Bi2OSe2 (space group P4/nmm); ML-rev-vdW-DF2; formation energy: -0.70 eV per atom
ferroelectric colemanite (CaB₃O₄(OH)₃·H₂O); ML-r²SCANh; formation energy: -2.09 eV per atom
PbGe7O16 (space group Cmmm); ML-r2SCAN; formation energy: -1.69 eV per atom
Ba₂CoInC (space group P4/mmm, #123); ML-r2SCAN; formation energy: -0.11 eV per atom
CdZnP₂ (space group Pca2₁, #29); ML-r2SCAN; formation energy: -0.18 eV per atom
Sc₃SnZn (space group Cmcm, #63); ML-r2SCAN; formation energy: -0.49 eV per atom
Na₂FePd₂Pt₄Pb (space group P6₃/mmc, #194); ML-r2SCAN; formation energy: -0.23 eV per atom
Y₆PtTe₅ (space group P-3m1, #164); ML-r2SCAN; formation energy: -1.56 eV per atom
Li₅AuO₄ (space group C2/m, #12); ML-r²SCANh; formation energy: -1.65 eV per atom
AuLaSb (space group P6₃/mmc, #194); ML-r2SCAN; formation energy: -1.14 eV per atom
Ca₃InBi₂F₁₅ (space group P-1, #2); ML-r²SCAN+U; formation energy: -3.35 eV per atom
La₆InGa (space group P4/mmm, #123); ML-r2SCAN; formation energy: -0.34 eV per atom